These calculated values have been blurred a little, so none is exact

approximate HSE06 predicts that one Mg atom in place of a host Si atom paired with Mg occupying one Si site at nearest-neighbour distance in 4H-SiC (P63mc) (remark: Mg_Si–Mg_Si can rearrange into a lower defect) has a defect-pair binding energy for Mg_Si(0) + Mg_Si(+1) → Mg_Si–Mg_Si(+1) of 0.01 eV.
approximate r2SCAN gives Ag_int^+1 in fluorite CaF2 (remark: r2SCAN's barrier changed by -0.33 eV from the smaller supercell to the larger, so it may not be converged in the cell's size) an energy barrier for diffusion (excluding formation) (in all three dimensions) of 2.43 eV.
approximate HSE06 gives a complex of Ga substituting for Si and a Zr_Si substitution in α-quartz SiO2 (P3221) a binding energy (positive if they attract) (Ga_Si(0) + Zr_Si(0) → Ga_Si–Zr_Si(0)) of -0.01 eV.
approximate HSE06 predicts that a H_i interstitial beside the O vacancy in rutile (TiO2) (remark: sensitive to the host's soft mode; the atom fills the vacancy) has a neutral-state association energy of 0.45 eV.
approximate r2SCAN predicts that interstitially diffusing Ru [0] in zinc-blende InP (unpaired electrons: 2) has a kinetic barrier to long-range diffusion (in all three dimensions) of 0.59 eV.
approximate HSE06 gives C substituting for Al as a nearest neighbour of Mg on the Al sublattice in α-Al2O3 (remark: C_Al–Mg_Al(-5) has rearranged away from the named sites; the host may rearrange around C_Al–Mg_Al(-5); some electrons of C_Al–Mg_Al(-5) may be the host's own; C_Al–Mg_Al(-5) may not be converged; the host may rearrange around C_Al(-3)) a binding energy (positive if they attract) (C_Al(-3) + Mg_Al(-1) + e⁻ → C_Al–Mg_Al(-5)) of -0.17 eV.
approximate HSE06 predicts that a Mg_Sc substitution paired with a Mg_Sc substitution in bixbyite Sc2O3 has a defect-pair binding energy for Mg_Sc(-1) + Mg_Sc(-1) → Mg_Sc–Mg_Sc(-2) of -0.17 eV.
approximate HSE06 predicts that Li on Ga's site next to Si on Ga's site in β-Ga2O3 has a binding energy for Li_Ga(-1) + Si_Ga(+1) → Li_Ga–Si_Ga(0) of 0.53 eV.